Machine-learning estimates, not calculations

Q: What does surrogate HSE give for the complex formed by a germanium substitutional on aluminum and a molybdenum substitutional on aluminum in AlN (remark: shallow levels aren't counted)?
A: The (-/2-) double acceptor level above the valence band is 5.07 eV.

Task: estimate the estimated HSE result for the complex formed by a vacancy on the nitrogen sublattice and interstitial fluorine in GaN (remark: shallow levels aren't counted).
Answer: (2+/0) transition level above the valence band 1.19 eV

Q: What does ML-estimated HSE give for the complex formed by a vacancy on the silicon sublattice and interstitial copper in 4H-SiC [P63mc, No. 186]?
A: The pair binding energy (positive if bound) for E_F at the VBM is 1.94 eV.

Q: What does ML-estimated r²SCAN give for chromium interstitial migration in ZnTe (charge state 0)?
A: The migration barrier is 0.64 eV.

Q: What does ML-estimated HSE give for the complex formed by a phosphorus substitutional on hafnium and a tungsten substitutional on hafnium in o-HfO2 [Pca21, No. 29] (remark: shallow levels aren't counted)?
A: The (3+/2+) triple donor level above the valence band is 3.1 eV.

Q: What does surrogate HSE give for the complex formed by a boron substitutional on zirconium and a potassium substitutional on zirconium in baddeleyite (ZrO2)?
A: The pair binding energy (positive if bound) for neutral defects is 2.41 eV.

Q: What does ML-estimated HSE give for the complex formed by a strontium substitutional on gallium and a titanium substitutional on gallium in beta-Ga2O3 [C2/m, No. 12]?
A: The pair binding energy (positive if bound) for E_F at midgap is 0.67 eV.

Task: estimate the ML-estimated HSE result for the complex formed by a copper substitutional on gallium and a phosphorus substitutional on gallium in GaAs.
Answer: pair binding energy (positive if bound) for neutral defects 2.3 eV

Q: What does ML-estimated HSE give for Si on Al's site next to interstitial Cu in α-Al2O3 [R-3c] (remark: shallow levels aren't counted)?
A: The (3+/2+) triple donor level below the conduction band is 5.83 eV.

Q: What does ML-predicted HSE give for the complex formed by a beryllium substitutional on gallium and an oxygen substitutional on arsenic in CuAu-I ordered In0.5Ga0.5As [P-4m2, No. 115] (ordered alloy)?
A: The pair binding energy (positive if bound) for E_F at the VBM is 0.59 eV.

Task: estimate the ML-estimated HSE result for Sn on Ge's site next to interstitial K in diamond-cubic Ge [Fd-3m].
Answer: pair binding energy (positive if bound) for neutral defects 0.06 eV

Q: What does surrogate HSE give for the complex formed by a zirconium substitutional on zinc and interstitial hydrogen in zinc-blende ZnS?
A: The pair binding energy (positive if bound) for neutral defects is 1.79 eV.

Q: What does estimated HSE give for the complex formed by a substitutional chlorine impurity and interstitial sodium in Si?
A: The pair binding energy (positive if bound) for (Cl_{Si}–Na_{i}) (q = 0) from Cl_{Si} (q = 0) + Na_{i} (q = +1) + e⁻ is 1.02 eV.

Task: estimate the ML-HSE result for the complex formed by an indium substitutional on silicon and interstitial iron in zinc-blende Si0.5Ge0.5 (ordered alloy) (remark: shallow levels aren't counted).
Answer: (0/-) acceptor level below the conduction band 0.24 eV

Q: What does ML-predicted HSE give for the complex formed by an aluminum substitutional on boron and interstitial iron in c-BN (remark: shallow levels aren't counted)?
A: The (0/-) acceptor level above the valence band is 5.33 eV.

Task: estimate the ML-estimated HSE result for the complex formed by a rhenium substitutional on gallium and interstitial copper in GaP.
Answer: pair binding energy (positive if bound) for E_F at the CBM 0.43 eV

Q: What does surrogate HSE give for the complex formed by a silver substitutional on titanium and a vacancy on the oxygen sublattice in anatase TiO2?
A: The pair binding energy (positive if bound) for (Ag_{Ti}–V_{O}) (q = -1) from Ag_{Ti} (q = -3) + V_{O} (q = +2) is 1.15 eV.

Q: What does ML-r²SCAN give for N migration by the interstitial mechanism in MgO [Fm-3m] (rock-salt, charge +3)?
A: The migration barrier is 1.27 eV.

Q: What does estimated HSE give for rhenium interstitial migration in α-quartz SiO2 (charge state +1)?
A: The migration barrier is 1.3 eV.

Q: What does estimated HSE give for the complex formed by a substitutional arsenic impurity and interstitial manganese in C [Fd-3m, No. 227]?
A: The pair binding energy (positive if bound) for (As_{C}–Mn_{i}) (q = -1) from As_{C} (q = 0) + Mn_{i} (q = -1) is 2.24 eV.

Q: What does estimated HSE give for Hf on Cu's site next to S on O's site in Cu2O [Pn-3m]?
A: The pair binding energy (positive if bound) for (Hf_{Cu}–S_{O}) (q = +1) from Hf_{Cu} (q = +1) + S_{O} (q = 0) is 0.02 eV.

Q: What does surrogate HSE give for the complex formed by the hafnium self-interstitial and the oxygen self-interstitial in ordered Hf0.5Zr0.5O2 [Pc, No. 7] (ordered alloy)?
A: The pair binding energy (positive if bound) for neutral defects is 5.61 eV.

Q: What does ML-predicted r²SCAN give for I migration by the vacancy mechanism in SrTiO3 [I4/mcm] (tetragonal, on O's site, paired with a vacancy of O, charge +3)?
A: The migration barrier is 1.18 eV.

Q: What does ML-predicted HSE give for the complex formed by a lanthanum substitutional on calcium and a zirconium substitutional on calcium in cubic CaF2 (remark: shallow levels aren't counted)?
A: The (+/0) donor level above the valence band is 8.68 eV.